Formula, Symmetry, Case, Method, Remark, Result
"amorphous germanium-tellurium-sulfur (48 at.% Ge, 20 at.% Te and 32 at.% S)", -, -, ML-r²SCAN+rVV10, a learned potential made the glass, E-modulus 30 GPa
amorphous Ga16La4Te80, -, -, ML-r²SCAN+rVV10, a learned potential made the glass, dens. 5.6 g/cm³
"AlxGa1−xSb (x = 0.4375)/AlxGa1−xSb (x = 0.9375) heterojunction, strained to InAs (001)", -, -, ML-HSE06 + SOC, this method failed a lab check, conduction band offset ΔEc (positive if lower in Al0.4375Ga0.5625Sb) 0.0 eV
Na4RhO4, #87, -, ML-DFT (r2SCAN), without LO-TO splitting, highest-frequency Γ mode without LO–TO splitting 669 cm⁻¹
amorphous Ga53K31P16 oxide, -, -, ML-DFT (r2SCAN), a learned potential made the glass, low-frequency dielectric constant 8
solid solution of tungsten in palladium at a temperature of 400 K, -, -, ML-DFT (r2SCAN), -, intergranular segregation free energy -0.2 eV
Sr2Sc18Al4Zn4Si9, #71, "Si–Al antisite pair, charge: 0", ML-DFT (r2SCAN), -, close anti-site pair energy 0.2 eV
Hf4Se5Te, #12, -, ML-hybrid DFT (HSE06), -, predicted electronic band gap 0.0 eV
BaRaSrCaS4, #2, 300 K, ML-r²SCAN+rVV10, -, monoisotopic lattice thermal conductivity 3.2 W/(m·K)
ML WSSe (Se side down) in contact with Al(100), -, -, ML-r²SCAN+rVV10 with HSE06 band edges, this method failed a lab check, Schottky barrier Φn 1.1 eV
K2HgTiTe4, #121, -, ML-r²SCAN+rVV10, -, predicted electronic band gap 1.0 eV
SrAgAu2Ge, #71, -, ML-DFT (r2SCAN), -, plasma frequency 4.6 eV